Machine-learning estimates, not calculations

Q: What does estimated DFT-HSE06 give for Hf on Ga's site next to interstitial F in wurtzite GaN in P63mc (remark: shallow levels aren't counted)?
A: The (2+/+) charge transition level above the VBM is 0.21 eV.

Task: estimate the surrogate DFT-HSE06 result for C on Hf's site next to Si on Hf's site in monoclinic HfO2 in P21/c (remark: shallow levels aren't counted).
Answer: (3-/4-) charge transition level above the VBM 5.04 eV

Task: estimate the ML-predicted DFT-HSE06 result for P on C's site next to interstitial Cu in C in Fd-3m (remark: shallow levels aren't counted).
Answer: (2+/+) charge transition level above the VBM 1.96 eV

Task: estimate the ML-predicted DFT-HSE06 result for Al on C's site next to interstitial O in 4H-SiC in P63mc (remark: shallow levels aren't counted).
Answer: (2+/+) charge transition level above the VBM 0.46 eV

Q: What does ML-estimated DFT-HSE06 give for Al on Zr's site next to a vacancy of Zr in monoclinic ZrO2 in P21/c (remark: shallow levels aren't counted)?
A: The (0/-) charge transition level above the VBM is 1.21 eV.

Task: estimate the ML-estimated DFT-HSE06 result for a complex of the O self-interstitial and interstitial Co in wurtzite ZnO (remark: shallow levels aren't counted).
Answer: (2+/+) charge transition level above the VBM 1.35 eV

Q: What does ML-estimated DFT-HSE06 give for a complex of the O self-interstitial and a substitutional C impurity at the O site in alpha-quartz SiO2 (remark: shallow levels aren't counted)?
A: The (2+/+) charge transition level above the VBM is 1.81 eV.

Task: estimate the ML-estimated DFT-HSE06 result for a complex of interstitial F and interstitial Cu in c-In2O3 (remark: shallow levels aren't counted).
Answer: (2+/+) charge transition level above the VBM 0.59 eV

Task: estimate the ML-predicted DFT-HSE06 result for a complex of a substitutional Li impurity at the Ga site and a substitutional In impurity at the Ga site in β-Ga2O3 (remark: shallow levels aren't counted).
Answer: (+/0) charge transition level above the VBM 1.05 eV

Task: estimate the surrogate DFT-HSE06 result for a complex of interstitial vanadium and a Te substitutional in diamond cubic Si (remark: shallow levels aren't counted).
Answer: (+/0) charge transition level above the VBM 1.05 eV

Q: What does ML-estimated DFT-HSE06 give for a complex of interstitial H and a substitutional As impurity at the P site in ZB InP (remark: shallow levels aren't counted)?
A: The (+/-) charge transition level above the VBM is 1.31 eV.

Q: What does estimated DFT-HSE06 give for Ca on Si's site next to O on N's site in β-Si3N4 in P63/m (remark: shallow levels aren't counted)?
A: The (+/0) charge transition level above the VBM is 0.64 eV.

Task: estimate the ML-estimated DFT-HSE06 result for a complex of interstitial Na and a substitutional F impurity at the Ge site in zinc blende Si0.5Ge0.5 (compositionally ordered alloy) (remark: shallow levels aren't counted).
Answer: (0/-) charge transition level above the VBM 1.01 eV

Q: What does ML-estimated DFT-HSE06 give for a complex of a substitutional W impurity at the Al site and a substitutional Sc impurity at the Al site in 2H-AlN (remark: shallow levels aren't counted)?
A: The (2+/+) charge transition level above the VBM is 2.44 eV.

Task: estimate the ML-estimated DFT-HSE06 result for a complex of a substitutional Y impurity at the Mg site and a substitutional Fe impurity at the Mg site in rock salt MgO (remark: shallow levels aren't counted).
Answer: (3+/2+) charge transition level above the VBM 0.1 eV

Task: estimate the surrogate DFT-HSE06 result for a complex of interstitial H and a substitutional Sn impurity at the Al site in alpha-Al2O3 (remark: shallow levels aren't counted).
Answer: (2+/0) charge transition level above the VBM 4.45 eV